Estimates, from a fitted model

# ML-estimated band gap [eV]; ML-estimated thermal conductivity λ [W/(cm K)]; ML-estimated formation energy [eV atom⁻¹]; ML-estimated shear modulus [GPa]; ML-estimated high-frequency dielectric constant
Ag2Ga2PbS6 2.14 0.0050 -0.56 17 6.4
Sc0.25Cu3N3O0.75 1.74 0.022 0.11 23 7.2
SiSb0.9P0.1Te3 (R-3) 0.62 0.0074 -0.15 14 18.0
Eu3As4S9 1.67 0.013 -1.1 17 6.7
SnCuSeF 1.56 0.010 -1.0 21 9.3
Pr0.98Rh0.02FeO3 1.94 0.052 -2.8 80 5.5
CuSnO3 (copper metastannate) 2.73 0.072 -1.4 51 4.32
KAs5S8 2.18 0.012 -0.35 11 6.6
CsLiCl2 8.18 0.0077 -2.2 9 2.57
Tl0.9In0.94Sn0.06Se2 1.54 0.0048 -0.56 14 8.3
Cd2.9In0.1As2 0.38 0.013 -0.12 20 15.3
Ni0.3Be0.7Se 1.08 0.041 -0.69 34 9.1
Ba2.4Sr0.6NiTa2O9 3.76 0.024 -3.1 80 4.39
Zn3P0.19N1.81 1.24 0.052 -0.13 63 8.1
Y3SbO7 4.85 0.020 -3.3 90 3.80
GeBiSbTe4 0.26 0.0066 -0.21 20 40.7
Tb4Al0.6Ga0.4SbS9 2.18 0.008 -1.8 31 6.8
K2SnI2F4 2.38 0.010 -2.2 8.0 2.80
KBiSeS 1.12 0.008 -0.8 21 8.5
CdLaRbTe3 2.01 0.0072 -1.3 11 6.1
Co4Bi3O10 1.37 0.034 -1.3 44 6.2
ZnPdS3 (C2/m) 1.41 0.049 -0.52 23 8.9
Sb2S0.01Se2.99 1.15 0.009 -0.26 14 15.6
AlP0.9Sb0.1 2.02 0.20 -0.73 46 7.8